compound & space group & system & theory & VBM depth below vacuum [eV] \\
\hline
(10$\bar{3}$)-oriented InS$_3$Y surface & #11 & - & ML-r2SCAN & 6.44 \\
Sr3N2 & Ia-3 & (100) surface & ML-r2SCAN & 2.09 \\
Al5Te2Se3 & P-62c & (11-20) surface & ML-r²SCAN+rVV10 & 5.27 \\
Na2ZnB6O11 & C2/c & (010) surface & ML-r2SCAN & 6.34 \\
(10$\bar{1}$)-oriented Au$_5$BrCs$_6$ surface & #12 & - & ML-r²SCAN+rVV10 & 4.38 \\
(10$\bar{1}$)-oriented Cs$_5$Ge$_2$S$_6$Te surface & #12 & - & ML-r2SCAN & 3.49 \\
(100)-oriented AlB$_4$C$_4$Li surface & #64 & - & ML-r2SCAN & 2.75 \\
(100)-oriented LuPtSb surface & #216 & - & ML-r²SCAN+rVV10 & 3.93 \\